Cr2Ge2C (P63/mmc) -> ML-estimated electrical resistivity: 521 microhm-centimetres

Table 1. Selected properties of AgSn4TmZr3. ML-estimated electrical resistivity: 22 μΩ·cm

Sr9TaPb3N4 — ML-estimated electrical resistivity: 200 μΩ-cm